Estimates for ideal, clean interfaces

With ML-predicted r2SCAN+rVV10, we obtain for trigonal Pr2O2S(0001) with a cubic Ge(100) overlayer a work of separation of 0.79 J/m².